Q: What does ML-r²SCAN+rVV10 give for the F-43m ScNiBi(110)/P63/mmc CaIn2P2(10-10) interface (remark: this method failed a lab check)?
A: The work of separation is 1.1 J/m^2.

Q: What does ML-r²SCAN+rVV10 give for the Fm-3m Ca(110)/I-42d CuAlS2(103) interface (remark: this method failed a lab check)?
A: The work of separation is 2.2 J/m^2.

Q: What does ML-r²SCAN+rVV10 give for the Fm-3m CdF2(111)/F-43m GaAs(111)B interface (remark: this method failed a lab check)?
A: The work of separation is 0.7 J/m^2.

Q: What does ML-r²SCAN+rVV10 give for the I41/a SrMoO4(112)/Pnma Co2Si(001) interface (remark: this method failed a lab check)?
A: The work of separation is 1.2 J/m^2.

Q: What does ML-r²SCAN+rVV10 give for the Pnma YCuS2(100)/P42/mnm SnO2(110) interface, coincidence cell 2 (remark: this method failed a lab check)?
A: The work of separation is 1.1 J/m^2.

Q: What does ML-r²SCAN+rVV10 give for the Pnnm Zr2Se(100)/F-43m ZnS(110) interface, coincidence cell 2 (remark: this method failed a lab check)?
A: The work of separation is 1.4 J/m^2.

Task: estimate the ML-r²SCAN+rVV10 result for the Pnma CaSnO3(001)/P42/mnm SnO2(110) interface (remark: this method failed a lab check).
Answer: work of separation 2.1 J/m^2

Q: What does ML-r²SCAN+rVV10 give for Fm-3m TaN(100) on Pnma Sr2Si(001) (remark: this method failed a lab check)?
A: The work of separation is 1.2 J/m^2.

Q: What does ML-r²SCAN+rVV10 give for the P21/c MoO2(010)/Pna21 ZnGeN2(100) interface (remark: this method failed a lab check)?
A: The work of separation is 1.8 J/m^2.

Task: estimate the ML-r²SCAN+rVV10 result for Fm-3m HfC(100) on P-6m2 InSe(0001) (remark: this method failed a lab check).
Answer: work of separation 0.4 J/m^2

Q: What does ML-r²SCAN+rVV10 give for the Cmcm ZrSi2(001)/F-43m BeTe(110) interface (remark: this method failed a lab check)?
A: The work of separation is 0.7 J/m^2.

Task: estimate the ML-r²SCAN+rVV10 result for the I4/mmm Ba2HfS4(001)/Fd-3m YRh2(111) interface (remark: this method failed a lab check).
Answer: work of separation 1.7 J/m^2

Task: estimate the ML-r²SCAN+rVV10 result for F-43m CdS(110) on Pnma BiF3(101) (remark: this method failed a lab check).
Answer: work of separation 0.6 J/m^2

Q: What does ML-r²SCAN+rVV10 give for the Cmc21 Cs2S3(010)/I4/mmm Ba2ZnN2(001) interface (remark: this method failed a lab check)?
A: The work of separation is 0.5 J/m^2.

Q: What does ML-r²SCAN+rVV10 give for the Pm-3m BaSnO3(110)/Pbca PdSe2(001) interface (remark: this method failed a lab check)?
A: The work of separation is 0.5 J/m^2.

Q: What does ML-r²SCAN+rVV10 give for the P63mc CdBr2(0001) [4H polytype]/P-42m AgIn5Se8(001) interface (remark: this method failed a lab check)?
A: The work of separation is 0.2 J/m^2.

Q: What does ML-r²SCAN+rVV10 give for the Pm-3m LaZn(110)/P2/c ScNbO4(010) interface (remark: this method failed a lab check)?
A: The work of separation is 1.5 J/m^2.

Q: What does ML-r²SCAN+rVV10 give for P4/nmm LaSF(001) on I4/mmm Sr2TiO4(001) (remark: this method failed a lab check)?
A: The work of separation is 0.6 J/m^2.

Task: estimate the ML-r²SCAN+rVV10 result for Pnnm NiSb2(101) on I-42d CaGeN2(110) (remark: this method failed a lab check).
Answer: work of separation 1.1 J/m^2

Task: estimate the ML-r²SCAN+rVV10 result for the F-43m YPtSb(110)/Im-3m Cr(100) interface (remark: this method failed a lab check).
Answer: work of separation 2.3 J/m^2

Q: What does ML-r²SCAN+rVV10 give for the Im-3m W(110)/Cmc21 Si2N2O(110) interface (remark: this method failed a lab check)?
A: The work of separation is 2.5 J/m^2.

Q: What does ML-r²SCAN+rVV10 give for the R-3m B(01-12)/Pm-3m K3AuO(110) interface (remark: this method failed a lab check)?
A: The work of separation is 1.1 J/m^2.

Q: What does ML-r²SCAN+rVV10 give for the P42/mnm CoGa3(001)/P-6m2 WC(10-11) interface (remark: this method failed a lab check)?
A: The work of separation is 3.9 J/m^2.

Q: What does ML-r²SCAN+rVV10 give for the I4/mmm HfH2(101)/P-1 In4Sn3O12(001) interface (remark: this method failed a lab check)?
A: The work of separation is 2.8 J/m^2.

Q: What does ML-r²SCAN+rVV10 give for the C2/c Pd5B2(100)/I4/mmm SrGa4(112) interface (remark: this method failed a lab check)?
A: The work of separation is 2.7 J/m^2.

Q: What does ML-r²SCAN+rVV10 give for the P4/mmm Sr2Nb5O9(001)/Pbam Bi2Al4O9(100) interface (remark: this method failed a lab check)?
A: The work of separation is 1.2 J/m^2.

Q: What does ML-r²SCAN+rVV10 give for the P63/mmc Re(0001)/Pa-3 CuS2(110) interface (remark: this method failed a lab check)?
A: The work of separation is 3.3 J/m^2.

Task: estimate the ML-r²SCAN+rVV10 result for the Pna21 MgGeN2(100)/R-3m RbNdS2(10-14) interface (remark: this method failed a lab check).
Answer: work of separation 1.0 J/m^2

Task: estimate the ML-r²SCAN+rVV10 result for the Fddd RuAl2(001)/Fm-3m ZrN(100) interface (remark: this method failed a lab check).
Answer: work of separation 2.3 J/m^2

Q: What does ML-r²SCAN+rVV10 give for the C2/m Ga2O3(100)/I41/a HfGeO4(001) interface (remark: this method failed a lab check)?
A: The work of separation is 1.1 J/m^2.

Q: What does ML-r²SCAN+rVV10 give for Pbam Bi2Al4O9(010) on Pmc21 AlInN2(100) [wurtzite (11-20)] (remark: this method failed a lab check)?
A: The work of separation is 1.0 J/m^2.

Task: estimate the ML-r²SCAN+rVV10 result for the I41/amd TiO2(112)/Fm-3m Ba2MgWO6(100) interface (remark: this method failed a lab check).
Answer: work of separation 1.4 J/m^2